Estimated by a model fitted to DFT

Compound	Theory	Remark	Result
Fm-3m TiC(100) on R-3m CuFeO2(01-12)	estimated r2SCAN+rVV10	this method failed a lab check: work of separation	interface separation energy 2.22 J m-2
Im-3m Fe(110) on F-43m CdS(110)	estimated r2SCAN+rVV10	this method failed a lab check: work of separation	interface separation energy 1.83 J m-2
NdMg₂ (110)/HfS₂ (0001)	estimated r2SCAN+rVV10	this method failed a lab check: work of separation	interface separation energy 1.42 J m-2
Pm-3m TmTl(111) on R-3m RbNdSe2(0001)	estimated r2SCAN+rVV10	this method failed a lab check: work of separation	interface separation energy 0.48 J m-2
Ag (110)/Pd₄S (001)	estimated r2SCAN+rVV10	-	interface separation energy 2.63 J m-2
LuS (100)/B₆O (011̄2)	estimated r2SCAN+rVV10	this method failed a lab check: work of separation	interface separation energy 2.82 J m-2
Sr₂Nb₅O₉ (001)/AlB2-type YSi₂ (101̄1)	estimated r2SCAN+rVV10	-	interface separation energy 0.91 J m-2
LuPO₄ (110)/Rb₂HgO₂ (001)	estimated r2SCAN+rVV10	-	interface separation energy 0.28 J m-2
HoMg (100)/Ti₃InN (100)	estimated r2SCAN+rVV10	-	interface separation energy 2.59 J m-2
InGaO₃ (112̄0)/VFeSb (110)	estimated r2SCAN+rVV10	-	interface separation energy 2.05 J m-2
Tm (0001)/SrMg (110)	estimated r2SCAN+rVV10	-	interface separation energy 1.64 J m-2
BaSe (100)/HgF₂ (111)	estimated r2SCAN+rVV10	-	interface separation energy 1.24 J m-2
P41212 Ti5Si4(101) on Fm-3m NaH(100)	estimated r2SCAN+rVV10	this method failed a lab check: work of separation	interface separation energy 0.88 J m-2
P63mc KSnAs(10-10) on P-3m1 MgAl2C2(0001)	estimated r2SCAN+rVV10	-	interface separation energy 0.59 J m-2
Ba₃V₂O₈ (0001)/MgWO₄ (010)	estimated r2SCAN+rVV10	-	interface separation energy 0.55 J m-2
Ti (101̄0)/Sn (101)	estimated r2SCAN+rVV10	-	interface separation energy 3.23 J m-2
brookite-structured TiO₂ (001)/Al₃Sc (111) interface	estimated r2SCAN+rVV10	this method failed a lab check: a work of adhesion's change between two substrates	work of interfacial separation per unit area 1.58 J m-2
BaZnF₄ (110)/BaMg₂Sb₂ (101̄1)	estimated r2SCAN+rVV10	-	interface separation energy 0.87 J m-2
K₂PdCl₆ (111)/La₂O₂S (0001)	estimated r2SCAN+rVV10	-	interface separation energy 0.72 J m-2
Ca₃PN (110)/Rb₂PtCl₆ (110)	estimated r2SCAN+rVV10	-	interface separation energy 1.11 J m-2
SrNbO₃ (010)/AgGaS₂ (101)	estimated r2SCAN+rVV10	this method failed a lab check: work of separation	interface separation energy 1.21 J m-2
La₂O₂Te (103)/cubic GeTe (110)	estimated r2SCAN+rVV10	-	interface separation energy 0.54 J m-2
NiSi (111)/hexagonal Co (101̄0)	estimated r2SCAN+rVV10	-	interface separation energy 4.19 J m-2
BaO (100)/AgGaS₂ (110)	estimated r2SCAN+rVV10	-	interface separation energy 0.72 J m-2
Pnma ZrGe(010) on I4/mmm SrGa4(101)	estimated r2SCAN+rVV10	-	interface separation energy 1.83 J m-2
LaGa₂ (0001)/Pt (111)	estimated r2SCAN+rVV10	-	interface separation energy 4.2 J m-2
AgMg(110) on MoSi-ended Mo3Si(001) (A15 structure)	estimated r2SCAN+rVV10	this method has passed no lab check, and failed one on pairs that react	work of interfacial separation per unit area 2.51 J m-2
Pd₃Te₂ (010)/Ba₂MgWO₆ (110)	estimated r2SCAN+rVV10	this method failed a lab check: work of separation	interface separation energy 0.78 J m-2
PrOI (001)/AlGaN₂ (100) [wurtzite (11-20)]	estimated r2SCAN+rVV10	-	interface separation energy 0.27 J m-2
β-W (100)/BaS (100)	estimated r2SCAN+rVV10	this method failed a lab check: work of separation	interface separation energy 1.35 J m-2
NbAu₂ (112̄0)/rhombohedral LaAlO₃ (011̄2)	estimated r2SCAN+rVV10	this method failed a lab check: work of separation	interface separation energy 1.66 J m-2
HfRu (111)/Cu₂SnS₃ (010)	estimated r2SCAN+rVV10	this method failed a lab check: work of separation	interface separation energy 3.17 J m-2